Surrogate-model predictions

hexagonal gallium nitride, (Cu(Ga)–Ag(Ga)) defect complex by estimated HSE06 hybrid DFT (remark: shallow levels aren't counted) → transition level above valence band (-1/-2) 1.36 eV
fluorite calcium fluoride, (Si(F)–O(F)) defect complex by ML-estimated HSE06 hybrid DFT (remark: shallow levels aren't counted) → transition level above valence band (+2/0) 4.96 eV
HZO in Pc, (Ti(Zr)–Re(Hf)) defect complex, atomically ordered alloy by estimated HSE06 hybrid DFT (remark: shallow levels aren't counted) → transition level above valence band (+4/+3) 0.13 eV
diamond cubic silicon in Fd3̄m, (Feᵢ–Ni(Si)) defect complex by surrogate HSE06 hybrid DFT (remark: shallow levels aren't counted) → transition level above valence band (+1/0) 0.43 eV
2H-aluminum nitride, (Zr(Al)–Sc(Al)) defect complex by ML-estimated HSE06 hybrid DFT (remark: shallow levels aren't counted) → transition level above valence band (0/-1) 5.01 eV
wurtzite ZnO in P63mc, As on O's site next to Li on Zn's site by ML-HSE06 hybrid DFT (remark: shallow levels aren't counted) → transition level above valence band (+4/+2) 0.7 eV
monoclinic hafnium oxide, (Cuᵢ–Na(Hf)) defect complex by ML-predicted HSE06 hybrid DFT (remark: shallow levels aren't counted) → transition level above valence band (+1/0) 0.76 eV
4H-silicon carbide, (S(Si)–O(C)) defect complex by surrogate HSE06 hybrid DFT (remark: shallow levels aren't counted) → transition level above valence band (+2/+1) 2.06 eV
InGaZnO4 in P2/m, As on O's site next to Be on Ga's site, an ordered alloy by estimated HSE06 hybrid DFT (remark: shallow levels aren't counted) → transition level above valence band (-1/-2) 2.91 eV
A-lanthanum oxide, complex of the vanadium interstitial and the Na interstitial by surrogate HSE06 hybrid DFT (remark: shallow levels aren't counted) → transition level above valence band (0/-1) 5.05 eV
beta-silicon nitride, (V(N)–Sn(Si)) defect complex by ML-estimated HSE06 hybrid DFT (remark: shallow levels aren't counted) → transition level above valence band (+3/+1) 0.14 eV
β-gallium oxide, (Oᵢ–Niᵢ) defect complex by ML-HSE06 hybrid DFT (remark: shallow levels aren't counted) → transition level above valence band (-1/-2) 4.06 eV
MgO in Fm-3m, Sr on Mg's site next to interstitial Mn by ML-HSE06 hybrid DFT (remark: shallow levels aren't counted) → transition level above valence band (+4/+3) 0.77 eV
bixbyite indium oxide, (Re(In)–F(O)) defect complex by surrogate HSE06 hybrid DFT (remark: shallow levels aren't counted) → transition level above valence band (+3/+2) 1.89 eV
zinc blende SiGe in F4̄3m, (Sb(Si)–S(Si)) defect complex, atomically ordered alloy by ML-estimated HSE06 hybrid DFT (remark: shallow levels aren't counted) → transition level above valence band (+2/+1) 0.36 eV
anatase TiO2 in I41/amd, As on O's site next to C on Ti's site by ML-predicted HSE06 hybrid DFT (remark: shallow levels aren't counted) → transition level above valence band (+3/+1) 2.63 eV
low quartz (silica), (As(Si)–Ag(Si)) defect complex by estimated HSE06 hybrid DFT (remark: shallow levels aren't counted) → transition level above valence band (0/-1) 2.45 eV
zinc blende gallium arsenide in F4̄3m, (Te(As)–P(Ga)) defect complex by ML-HSE06 hybrid DFT (remark: shallow levels aren't counted) → transition level above valence band (+3/+1) 0.08 eV
argutite (germanium dioxide), (Se(O)–Ni(Ge)) defect complex by ML-estimated HSE06 hybrid DFT (remark: shallow levels aren't counted) → transition level above valence band (0/-1) 1.92 eV
rutile tin dioxide in P4₂/mnm, (Se(O)–As(O)) defect complex by ML-HSE06 hybrid DFT (remark: shallow levels aren't counted) → transition level above valence band (+5/+3) 0.91 eV
monoclinic zirconia in P2₁/c, (W(Zr)–Si(O)) defect complex by ML-predicted HSE06 hybrid DFT (remark: shallow levels aren't counted) → transition level above valence band (0/-1) 3.68 eV
2H-tungsten disulfide, (Zn(W)–Y(W)) defect complex by estimated HSE06 hybrid DFT (remark: shallow levels aren't counted) → transition level above valence band (-1/-2) 0.81 eV
θ-alumina, (Feᵢ–V(O)) defect complex by estimated HSE06 hybrid DFT (remark: shallow levels aren't counted) → transition level above valence band (+1/0) 4.49 eV
zinc blende ZnS, (Hᵢ–Re(Zn)) defect complex by ML-estimated HSE06 hybrid DFT (remark: shallow levels aren't counted) → transition level above valence band (+1/0) 1.53 eV